A fitted model's guesses for possibly hypothetical materials.

Calculations on CuScSnSeS2 (space group Cmcm) with ML-r2SCAN meta-GGA yield a bulk modulus B of 55 GPa. Calculations on LaZnInTe3 (space group Cmcm) with ML-r2SCAN+rVV10 yield a hole effective mass of 0.53 m_e.